Machine-learning estimates, not calculations

{"formula": "corundum aluminum oxide", "sg": "R-3c, no. 167", "case": "C_i diffusion, q=0", "xc": "ML-estimated r²SCAN", "migration barrier [eV]": 2.7}
{"formula": "zinc-blende aluminum arsenide", "sg": "F-43m, no. 216", "case": "Pd_i diffusion, q=0", "xc": "surrogate r²SCAN", "migration barrier [eV]": 0.44}